ML-r2SCAN+rVV10 predicts that the interchange of one As atom and one In atom in In$_2$AsP [P$\bar{4}$m2] (charge: 0) has an E$_f$ (close antisite pair) of 3.07 eV.

ML-r²SCAN predicts that the interchange of one Ni atom and one Pd atom in NiPd$_3$As$_4$ [P2$_1$/m] (charge: 0) has an E$_f$ (close antisite pair) of 0.21 eV.